According to ML-HSE, In on Hf's site in HfSnO4 in Cmmm (remark: further charges may be stable) has a (0/-) level relative to the valence band maximum of 0.5 eV.
According to ML-r2SCAN, quasi-harmonic to first order, Co2Si3Ge3 in Fm-3m has a r2SCAN-calculated average linear thermal expansivity at room temperature of 10 ppm/K.